Predictions of a model fitted to DFT for real and hypothetical materials

At the ML-DFT-r2SCAN level, non-crystalline Zn<sub>0.54</sub>Ga<sub>0.28</sub>Ca<sub>0.18</sub>O<sub>1.14</sub> (remark: a learned potential made the glass) shows a static dielectric constant of 12.2. According to ML-DFT-r2SCAN, non-crystalline silicon strontium oxynitride (Si<sub>0.87</sub>Sr<sub>0.13</sub>O<sub>0.643</sub>N<sub>0.818</sub>) (remark: a learned potential made the glass) has a static dielectric constant of 8.0.